Estimates from a network trained on simulations (not calculations).

Task: estimate the ML-HSE06 result for a BiS₂(10-2) slab (C2/m) (from the bulk band edges).
Answer: ionization potential 5.6 eV